Surrogate-model predictions

ML-predicted r2SCAN+rVV10 run on I41/amd TiO2(101) on P-1 CaGe2O5(10-1) finished: work of separation = 1.5 J m-2
ML-predicted r2SCAN+rVV10 run on Sc(0001) on V-ended SrVO3(001) (cubic perovskite structure) (remark: this method has passed no lab check, and failed one on pairs that react) finished: work of separation = 3.6 J m-2
ML-predicted r2SCAN+rVV10 run on monoclinic Pt3Si(10-1)/orthorhombic Sb2Se3(100) (remark: this method failed a lab check: work of separation) finished: work of separation = 1.2 J m-2
ML-predicted r2SCAN+rVV10 run on L21 Co2MnSn(110)/rhombohedral CdCN2(01-12) (remark: this method failed a lab check: work of separation) finished: work of separation = 1 J m-2
ML-predicted r2SCAN+rVV10 run on rhombohedral Ni3C(01-12)/SiO2(101) [I-42d] (remark: this method failed a lab check: work of separation) finished: work of separation = 2.3 J m-2
ML-predicted r2SCAN+rVV10 run on rhombohedral NaYS2(0001)/hexagonal CdS(0001)A finished: work of separation = 0.7 J m-2